Values estimated by a neural network for real and hypothetical materials

Task: estimate the ML-r2SCAN, quasi-harmonic to first order result for AlCo3B4 (Pm).
Answer: mean linear thermal expansion coefficient at room temperature from r2SCAN 8.3 ppm/K

Q: What does ML-r2SCAN+rVV10 with HSE06 band edges give for the β-In2S3(001)/orthorhombic Ba5Sb4(001) interface, coincidence cell 2?
A: The valence band offset of the film with respect to the substrate is -1.99 eV.

Task: estimate the ML-r2SCAN+rVV10 result for a (310)-oriented Th6IrCl15 surface (Im-3m).
Answer: E_surf 0.39 J/m^2

Task: estimate the ML-r2SCAN result for Lu2GeO5 (P21/c).
Answer: hole eff. mass 4.6 m_e

Task: estimate the ML-r2SCAN result for the (110) surface of KGe2N3 (Cmc21).
Answer: ionisation energy 3.73 eV

Q: What does ML-r2SCAN give for Ba2SrTi2O7 (I4mm)?
A: The electronic contribution to the dielectric constant from r2SCAN is 4.99.

Task: estimate the ML-HSE06+SOC result for the junction between Ga0.625Al0.375As and Ge (substrate: Pt(110)) (remark: this method failed a lab check).
Answer: valence band offset of the first layer with respect to the second layer -0.74 eV

Q: What does ML-r2SCAN+rVV10 give for 1L-Sb2Te3 supported on CoSi2(111)?
A: The rigid work of separation is 0.66 J/m^2.